Surrogate-model predictions for possibly hypothetical materials (not first-principles results):

ML-r2SCAN+rVV10 run on PtSe2 monolayer in contact with IrTe2 finished: work of separation without relaxation = 0.38 J m⁻²
ML-r2SCAN+rVV10 run on SnS monolayer in contact with HfSiS finished: work of separation without relaxation = 0.35 J m⁻²
ML-r2SCAN+rVV10 run on MoSSe monolayer (S side down) in contact with Ru (10-10) finished: work of separation without relaxation = 1.81 J m⁻²
ML-r2SCAN+rVV10 run on GeS monolayer in contact with Ni (100) finished: work of separation without relaxation = 3.51 J m⁻²